Estimated by a model fitted to DFT

| formula | method | remark | result |
|---|---|---|---|
| CaSO<sub>4</sub>(001) [Cmcm] deposited on CsS(011) [Immm] | estimated r2SCAN+rVV10 | - | work per unit area to separate the interface into two free surfaces 0.26 J m⁻² |
| Pd(111) [Fm-3m] deposited on LaPb<sub>3</sub>(100) [Pm-3m] | estimated r2SCAN+rVV10 | - | work per unit area to separate the interface into two free surfaces 3.22 J m⁻² |
| ZrW<sub>2</sub>(111) [Fd-3m] deposited on SmSI(0001) [R-3m] | estimated r2SCAN+rVV10 | this method failed a lab check: work of separation | work per unit area to separate the interface into two free surfaces 0.95 J m⁻² |
| ScGe(010) [Cmcm] deposited on GaAs(110) [F-43m] | estimated r2SCAN+rVV10 | this method failed a lab check: work of separation | work per unit area to separate the interface into two free surfaces 1.38 J m⁻² |
| VFeSb(100) [F-43m] deposited on SrZrO<sub>3</sub>(100) [Pm-3m] | estimated r2SCAN+rVV10 | - | work per unit area to separate the interface into two free surfaces 1.67 J m⁻² |
| Cs(100) [Im-3m] deposited on TaNi<sub>3</sub>(010) [Pmmn] | estimated r2SCAN+rVV10 | - | work per unit area to separate the interface into two free surfaces 1.37 J m⁻² |
| InTe(110) [Fm-3m] deposited on ZrW<sub>2</sub>(110) [Fd-3m] | estimated r2SCAN+rVV10 | - | work per unit area to separate the interface into two free surfaces 2.81 J m⁻² |
| Sr(001) on YPO4(100) (zircon structure) | estimated r2SCAN+rVV10 | this method failed a lab check: a work of adhesion's change between two substrates | reversible work per unit area to separate the interface into two free surfaces 0.76 J m⁻² |
| Ti<sub>6</sub>Ge<sub>5</sub>(011) [Ibam] deposited on Ag<sub>5</sub>SbS<sub>4</sub>(010) [Cmc2<sub>1</sub>] | estimated r2SCAN+rVV10 | this method failed a lab check: work of separation | work per unit area to separate the interface into two free surfaces 2.43 J m⁻² |
| P63/mmc CaIn2P2(0001) on P2/c ZnWO4(010) | estimated r2SCAN+rVV10 | - | work per unit area to separate the interface into two free surfaces 1.01 J m⁻² |
| MgCu<sub>2</sub>(110) [Fd-3m] deposited on YSi<sub>2</sub>(10-10) [P6/mmm] | estimated r2SCAN+rVV10 | - | work per unit area to separate the interface into two free surfaces 2.75 J m⁻² |
| Cmcm TaB(010) on Pnma TiSi(210) | estimated r2SCAN+rVV10 | - | work per unit area to separate the interface into two free surfaces 4.15 J m⁻² |
| N-terminated Ti<sub>3</sub>AlN(111)/Cu(111) interface | estimated r2SCAN+rVV10 | this method has passed no lab check, and failed one on pairs that react | reversible work per unit area to separate the interface into two free surfaces 2.65 J m⁻² |
| LuRh<sub>2</sub>(111) [Fd-3m] deposited on PbSb<sub>2</sub>O<sub>6</sub>(11-20) [P-31m] | estimated r2SCAN+rVV10 | this method failed a lab check: work of separation | work per unit area to separate the interface into two free surfaces 4.01 J m⁻² |
| ZnS(0001)A [P6<sub>3</sub>mc] [4H polytype] deposited on La<sub>2</sub>O<sub>3</sub>(0001) [P-3m1] | estimated r2SCAN+rVV10 | - | work per unit area to separate the interface into two free surfaces 1.07 J m⁻² |
| Pm-3m SrTiO3(110) on C2/c GdNbO4(110) | estimated r2SCAN+rVV10 | - | work per unit area to separate the interface into two free surfaces 1.17 J m⁻² |
| I4/mmm Sr4As2O(101) on R-3 ZnGeO3(0001) | estimated r2SCAN+rVV10 | - | work per unit area to separate the interface into two free surfaces 1.73 J m⁻² |
| Pt<sub>3</sub>Si(10-1) [C2/m] deposited on YB<sub>2</sub>(11-20) [P6/mmm] | estimated r2SCAN+rVV10 | - | work per unit area to separate the interface into two free surfaces 3.99 J m⁻² |
| Fm-3m HoS(100) on Cmcm HfGe2(001) | estimated r2SCAN+rVV10 | - | work per unit area to separate the interface into two free surfaces 1.46 J m⁻² |
| NbN(100) [Fm-3m] deposited on AuZn(100) [Pm-3m] | estimated r2SCAN+rVV10 | - | work per unit area to separate the interface into two free surfaces 2.17 J m⁻² |
| Ge(111) [Fd-3m] deposited on Sr<sub>4</sub>P<sub>2</sub>O(110) [I4/mmm] | estimated r2SCAN+rVV10 | - | work per unit area to separate the interface into two free surfaces 1.11 J m⁻² |
| TaAs(101) [I4<sub>1</sub>md] deposited on Yb(111) [Fm-3m] | estimated r2SCAN+rVV10 | - | work per unit area to separate the interface into two free surfaces 2.78 J m⁻² |
| ZrH<sub>2</sub>(101) [I4/mmm] deposited on ScAl<sub>3</sub>(110) [Pm-3m] | estimated r2SCAN+rVV10 | - | work per unit area to separate the interface into two free surfaces 2.07 J m⁻² |
| MoO<sub>2</sub>(010) [P2<sub>1</sub>/c] deposited on ScB<sub>2</sub>(0001) [P6/mmm] | estimated r2SCAN+rVV10 | - | work per unit area to separate the interface into two free surfaces 4.11 J m⁻² |
| Mo<sub>5</sub>Si<sub>3</sub>(110) [I4/mcm] deposited on CuAu(101) [P4/mmm] | estimated r2SCAN+rVV10 | - | work per unit area to separate the interface into two free surfaces 3.16 J m⁻² |
| ThSe<sub>2</sub>(101) [Pnma] deposited on SrBi<sub>2</sub>O<sub>4</sub>(100) [C2/m] | estimated r2SCAN+rVV10 | - | work per unit area to separate the interface into two free surfaces 0.21 J m⁻² |
| VN(100) [Fm-3m] deposited on InBr(010) [Cmcm] | estimated r2SCAN+rVV10 | this method failed a lab check: work of separation | work per unit area to separate the interface into two free surfaces 0.49 J m⁻² |
| Te<sub>2</sub>O<sub>5</sub>(100) [P2<sub>1</sub>] deposited on Sb<sub>2</sub>TeSe<sub>2</sub>(0001) [R3m] | estimated r2SCAN+rVV10 | - | work per unit area to separate the interface into two free surfaces 0.33 J m⁻² |
| B-terminated TiB<sub>2</sub>(0001)/Hf(0001) interface | estimated r2SCAN+rVV10 | this method has passed no lab check, and failed one on pairs that react | reversible work per unit area to separate the interface into two free surfaces 7.87 J m⁻² |
| I-42d CuInTe2(110) on R-3m TlBiS2(10-14) | estimated r2SCAN+rVV10 | - | work per unit area to separate the interface into two free surfaces 0.5 J m⁻² |
| P-6m2 InSe(0001) on R-3m CuRhO2(10-14) | estimated r2SCAN+rVV10 | - | work per unit area to separate the interface into two free surfaces 0.33 J m⁻² |
| NiSi<sub>2</sub>(111) [Fm-3m] deposited on Ba<sub>3</sub>As<sub>2</sub>O<sub>8</sub>(0001) [R-3m] | estimated r2SCAN+rVV10 | this method failed a lab check: work of separation | work per unit area to separate the interface into two free surfaces 0.38 J m⁻² |